ML estimates for possibly hypothetical materials:

[ML-r2SCAN+rVV10 with HSE06 band edges] FePt(100) [P4/mmm]/Rb₂O(111) [Fm-3m] (remark: this method failed a lab check): Schottky barrier height for holes = 0.9 eV
[ML-r2SCAN+rVV10 with HSE06 band edges] Fe(111) [Im-3m]/CdTe(110) [F-43m] (remark: this method failed a lab check): Schottky barrier height for holes = 1.2 eV
[ML-r2SCAN+rVV10 with HSE06 band edges] RuAl(110) [Pm-3m]/K₂PtCl₄(111) [P4/mmm] (remark: this method failed a lab check): Schottky barrier height for holes = 2.4 eV
[ML-r2SCAN+rVV10 with HSE06 band edges] TiW(111) [Fd-3m] [bcc (111)]/LaCuOSe(101) [P4/nmm] (remark: this method failed a lab check): Schottky barrier height for holes = 1.5 eV
[ML-r2SCAN+rVV10 with HSE06 band edges] La(0001) [P6₃/mmc]/CaIr₂P₂(0001) [P3₂21] (remark: this method failed a lab check): Schottky barrier height for holes = 0.3 eV
[ML-r2SCAN+rVV10 with HSE06 band edges] Ag(111) [Fm-3m]/PbClF(001) [P4/nmm], lattice match 2 (remark: this method failed a lab check): Schottky barrier height for holes = 3.7 eV
[ML-r2SCAN+rVV10 with HSE06 band edges] Au(110) [Fm-3m]/Li₃Sb(100) [Fm-3m], lattice match 3 (remark: this method failed a lab check): Schottky barrier height for holes = 0.1 eV
[ML-r2SCAN+rVV10 with HSE06 band edges] Ni₂Si(001) [Pnma]/HfO₂(001) [P4₂/nmc] (remark: this method failed a lab check): Schottky barrier height for holes = 4.7 eV
[ML-r2SCAN+rVV10 with HSE06 band edges] Hf₃AlN(021) [Cmcm]/Ar(111) [Fm-3m] (remark: this method failed a lab check): Schottky barrier height for holes = 7.3 eV
[ML-r2SCAN+rVV10 with HSE06 band edges] W₂B(001) [I4/mcm]/SiO₂(101) [I-42d], lattice match 2 (remark: this method failed a lab check): Schottky barrier height for holes = 4.9 eV
[ML-r2SCAN+rVV10 with HSE06 band edges] NdCd(100) [Pm-3m]/In₄Sn₃O₁₂(001) [P-1], lattice match 2 (remark: this method failed a lab check; 4f levels left out): Schottky barrier height for holes = 3.6 eV
[ML-r2SCAN+rVV10 with HSE06 band edges] Ru(10-11) [P6₃/mmc]/Sr₃As₄(110) [Fdd2] (remark: this method failed a lab check): Schottky barrier height for holes = 0.7 eV